Estimated by a model fitted to DFT

When Sr on Ga moving with a neighbouring V_Ga with charge -4 in Ga2O3 (C2/m) (β-phase) is calculated with surrogate HSE06, the hopping barrier for long-range diffusion is 2.38 eV.

We ran ML-HSE06 on one H atom in an interstitial position and Ge substituting for Mo on neighbouring sites in bulk 2H-MoS2 (remark: shallow levels aren't counted) and found that its (0/-1) level measured from the valence band maximum is 0.09 eV.

We ran estimated HSE06 on the As_Zn-Na_Zn pair in wurtzite ZnO and found that its binding energy of the complex formed via As_Zn(+3) + Na_Zn(-1) → As_Zn–Na_Zn(+2) is 1.51 eV.

We ran ML-HSE06 on La on Si's site next to Sc on Si's site in β-Si3N4 and found that its binding energy (positive if they attract) (La_Si(0) + Sc_Si(-1) → La_Si–Sc_Si(-1)) is 0.28 eV.

We ran ML-predicted HSE06 on the first-neighbour pair formed by Ga occupying one Si site and a single Ni atom replacing C in 4H-SiC (remark: shallow levels aren't counted) and found that its transition level above valence band (+1/0) is 1.18 eV.

We ran estimated HSE06 on Ti in place of one Ge atom next to interstitial Li in alpha-quartz GeO2 (P3121) and found that its binding energy for all-neutral constituents is 0.24 eV.

We ran estimated HSE06 on a nearest-neighbor pair of Sr in place of one Zr atom and Cu on the Hf site in HfZrO4 (Pc) (an ordered alloy) (remark: shallow levels aren't counted) and found that its location of ε(-4/-5) above the valence band edge is 3.3 eV.

We ran estimated HSE06 on the 1NN complex of the Se_N substitutional defect with one Fe atom in place of a host Al atom in wurtzite AlN and found that its binding energy of the -1 complex is 1.06 eV.

We ran ML-predicted HSE06 on Mo atom at an interstitial site [+2] in rutile TiO2 and found that its long-range migration barrier is 1.88 eV.

We ran ML-estimated HSE06 on Ga at a site normally held by Sb and the N interstitial side by side in zinc-blende GaSb and found that its fixed-charge binding energy (q = 0) is 1.18 eV.

We ran ML-HSE06 on Mn_Hf bound to a nearest-neighbour Hf vacancy in the -3 charge state in HfO2 (monoclinic) and found that its migration barrier is 2.96 eV.

When the Sn_Zr-C_i complex in monoclinic ZrO2 is calculated with ML-estimated HSE06, the binding energy (positive if they attract) (Sn_Zr(0) + C_i(+2) → Sn_Zr–C_i(+2)) is 0.74 eV.

When Te on O moving with a neighbouring V_O, q = +1 in SiO2 (α-quartz) is calculated with ML-r2SCAN, the migration barrier is 4.33 eV.

When a complex of interstitial Li and the N vacancy at nearest-neighbour separation in wurtzite GaN is calculated with ML-estimated HSE06, the binding energy associated with v_N(-1) + Li_i(+1) → v_N–Li_i(0) is 1.29 eV.

We ran estimated r2SCAN on the 0 state of diffusing Co interstitials in α-Al2O3 and found that its migration barrier is 1.74 eV.

We ran estimated HSE06 on Ta substituting for W paired with a Be interstitial in bulk 2H-WS2 (remark: shallow levels aren't counted) and found that its +1/0 level relative to the VBM is 1.33 eV.

When Ge on the In site next to a La atom occupying a Ga site in InGaZnO4 (P2/m) (an ordered alloy) is calculated with ML-estimated HSE06 (remark: shallow levels aren't counted), the thermodynamic +2/+1 level above the valence band is 0.15 eV.

We ran ML-predicted HSE06 on Nb at a B site beside a Ba atom occupying a B site in h-BN (P63/mmc) and found that its energy gain upon Ba_B(0) + Nb_B(+2) → Ba_B–Nb_B(+2) is 1.47 eV.

We ran ML-predicted HSE06 on Se on As's site next to a vacancy of As in ZB GaAs (remark: shallow levels aren't counted) and found that its (+2/0) level measured from the valence band maximum is 0.48 eV.

We ran ML-predicted r2SCAN on S_Se with a neighbouring V_Se in the 0 charge state in ZnSe (F-43m) (zinc-blende) and found that its migration energy is 2.23 eV.

We ran ML-HSE06 on rhenium replacing an indium atom paired with zinc on the indium site in bixbyite In2O3 and found that its fixed-charge binding energy (q = +3) is 1.73 eV.

We ran ML-predicted HSE06 on the Li_La-Mn_La complex in hexagonal La2O3 (P-3m1) (remark: shallow levels aren't counted) and found that its ε(+1/-1) referenced to the valence band edge is 1.33 eV.

When As substituting for Si immediately neighbouring one Ge atom in place of a host Si atom in diamond cubic Si is calculated with ML-predicted HSE06, the binding energy (positive if they attract) (Fermi level at the valence band's top) is -0.01 eV.

We ran ML-predicted HSE06 on Co on Si's site next to Sc on Si's site in SiGe, ordered as zinc blende (the real alloy is random) (remark: shallow levels aren't counted) and found that its charge transition level (0/-1) below the conduction band minimum is 0.82 eV.